Machine-learning estimates, not calculations

Crystal, Method, Remark, Ideal work of separation (W_sep) [J m⁻²]
α2-Ti3Al (20-21)/palmierite-type Ba3P2O8 (01-15), ML-r2SCAN+rVV10, this method failed a lab check: work of separation, 1.64
hexagonal Nb3S4 (11-20)/hexagonal CdS (10-10), ML-r2SCAN+rVV10, this method failed a lab check: work of separation, 0.7